Ir2P–SiGe(100) interface by ML-r2SCAN with HSE06 band edges (remark: this method failed a lab check) → Schottky barrier Φ_n 0.69 eV
RhPb–ZnSe(001) interface by ML-r2SCAN with HSE06 band edges (remark: this method failed a lab check) → Schottky barrier Φ_n 1.27 eV
PtPb4 on CdTe(001) by ML-r2SCAN with HSE06 band edges (remark: this method failed a lab check) → Schottky barrier Φ_n 0.34 eV
Hf2Ga3–InP(100) interface by ML-r2SCAN with HSE06 band edges (remark: this method failed a lab check) → Schottky barrier Φ_n 0.36 eV
Ni3Sn4–α-Ga2O3(11-20) interface by ML-r2SCAN with HSE06 band edges (remark: this method failed a lab check) → Schottky barrier Φ_n 0.91 eV
Hf2Si on Ga2AsSb(001) by ML-r2SCAN with HSE06 band edges (remark: this method failed a lab check) → Schottky barrier Φ_n 0.09 eV
CrB–GaP(100) interface by ML-r2SCAN with HSE06 band edges (remark: this method failed a lab check) → Schottky barrier Φ_n 1.14 eV
Ta5B6 on c-BN(110) by ML-r2SCAN with HSE06 band edges (remark: this method failed a lab check) → Schottky barrier Φ_n 3.06 eV
Zr3Fe on InP(001) by ML-r2SCAN with HSE06 band edges (remark: this method failed a lab check) → Schottky barrier Φ_n 0.24 eV
MgEr–H-terminated diamond(100) interface by ML-r2SCAN with HSE06 band edges (remark: this method failed a lab check; 4f levels left out) → Schottky barrier Φ_n 4.47 eV
YPd3–AlN(000-1) interface by ML-r2SCAN with HSE06 band edges (remark: this method failed a lab check) → Schottky barrier Φ_n 2.64 eV
LaGa2–SiGe(100) interface by ML-r2SCAN with HSE06 band edges (remark: this method failed a lab check) → Schottky barrier Φ_n 0.39 eV
Ti2Ga on InGaAs2(110) by ML-r2SCAN with HSE06 band edges (remark: this method failed a lab check) → Schottky barrier Φ_n -0.21 eV
LaPt2–CdS(10-10) interface by ML-r2SCAN with HSE06 band edges (remark: this method failed a lab check) → Schottky barrier Φ_n -0.10 eV
HfMo2 on ZnSe(001) by ML-r2SCAN with HSE06 band edges (remark: this method failed a lab check) → Schottky barrier Φ_n 1.06 eV
YZn12 on Si(111), with segregated Sc by ML-r2SCAN with HSE06 band edges (remark: this method failed a lab check) → Schottky barrier Φ_n 0.32 eV
Ni2In3–Ga2AsP(001) interface by ML-r2SCAN with HSE06 band edges (remark: this method failed a lab check) → Schottky barrier Φ_n 1.16 eV
Y5Si3–BeTe(001) interface by ML-r2SCAN with HSE06 band edges (remark: this method failed a lab check) → Schottky barrier Φ_n 1.13 eV
RuB2 on α-Ga2O3(0001) by ML-r2SCAN with HSE06 band edges (remark: this method failed a lab check) → Schottky barrier Φ_n 0.52 eV
VAu2–SiGe(110) interface by ML-r2SCAN with HSE06 band edges (remark: this method failed a lab check) → Schottky barrier Φ_n 0.79 eV
TiSe–CdTe(001) interface by ML-r2SCAN with HSE06 band edges (remark: this method failed a lab check) → Schottky barrier Φ_n 0.49 eV
PdZn on GaP(001) by ML-r2SCAN with HSE06 band edges (remark: this method failed a lab check) → Schottky barrier Φ_n 1.27 eV
TiSi–N-terminated diamond(111) interface by ML-r2SCAN with HSE06 band edges (remark: this method failed a lab check) → Schottky barrier Φ_n 1.70 eV
ScAs–BAs(110) interface by ML-r2SCAN with HSE06 band edges (remark: this method failed a lab check) → Schottky barrier Φ_n 1.54 eV